{"compound": "monoclinic MgTi2WN4O2", "space_group": "P2_1/c", "method": "ML-DFT (r2SCAN)", "static dielectric constant κ": 71}
{"compound": "SnS2", "space_group": "R-3m", "system": "F on S's site, in the growth that favours it most", "method": "ML-r2SCAN+rVV10 with HSE06 band edges", "remark": "further charges may be stable", "defect formation energy at mid-gap [eV]": 0.20}
{"compound": "(11-1)-oriented monoclinic Ca2RhHfO6 surface", "space_group": "P2_1/c", "method": "ML-DFT (r2SCAN)", "workfunction [eV]": 4.77}
{"compound": "RuO2(110)/single-layer MoSi2N4", "method": "ML-r2SCAN+rVV10", "unrelaxed work of separation W_sep [J m-2]": 0.39}
{"compound": "amorphous Zr42Nb37Zn21 oxide", "method": "ML-DFT (r2SCAN)", "remark": "a learned potential made the glass", "static relative permittivity ε_r": 22.5}
{"compound": "Ni(001) on ZnGa2O4(001)", "method": "ML-r2SCAN+rVV10", "remark": "this method failed a lab check", "work of interfacial separation per unit area [J m-2]": 1.67}
{"compound": "ScNi2 on ZnSe(001)", "method": "ML-r2SCAN with HSE06 band edges", "remark": "this method failed a lab check", "n-SBH [eV]": 0.79}
{"compound": "monoclinic Ga7BN8", "space_group": "Cm", "system": "nickel-for-gallium substitution (Ni_Ga)", "method": "ML-hybrid DFT (HSE06)", "remark": "further charges may be stable", "E(0/−) - E_VBM [eV]": 1.48}
{"compound": "Au2Bi/6H-SiC(000-1) Schottky junction", "method": "ML-r2SCAN with HSE06 band edges", "remark": "this method failed a lab check", "n-SBH [eV]": 1.11}
{"compound": "orthorhombic Be3Al16Si3NiO34", "space_group": "Pna2_1", "method": "ML-DFT (r2SCAN)", "static dielectric constant κ": 7.8}
{"compound": "tetragonal CaSe3", "space_group": "P4_3", "method": "ML-DFT (r2SCAN)", "estimated band gap [eV]": 1.14}
{"compound": "amorphous Si0.8Ti0.2O1.03N0.11 deposited on GaN", "method": "ML-r2SCAN with hybrid band edges", "remark": "a learned potential made the glass; this method failed a lab check", "electron injection barrier [eV]": 2.56}
{"compound": "NiB/GaN(000-1) Schottky junction", "method": "ML-r2SCAN with HSE06 band edges", "remark": "this method failed a lab check", "n-SBH [eV]": 0.49}
{"compound": "Cmc2_1 Ag2GeS3(010)/Fd-3m Si(100), lattice match 2", "method": "ML-r2SCAN+rVV10 with HSE06 band edges", "VBO (Ag2GeS3 − Si) [eV]": -0.34}
{"compound": "junction between Ga0.25In0.75As and In0.4375Al0.5Ga0.0625As, pseudomorphic on Cd0.0625Mg0.9375Se(110)", "method": "ML-HSE06 with spin–orbit coupling", "remark": "this method failed a lab check", "CBO (In0.4375Al0.5Ga0.0625As − In0.75Ga0.25As) [eV]": 0.54}
{"compound": "Fm-3m ThP(100)/P2_12_12_1 BaSiO3(001) stack", "method": "ML-r2SCAN+rVV10 with HSE06 band edges", "remark": "this method failed a lab check", "n-SBH [eV]": 0.98}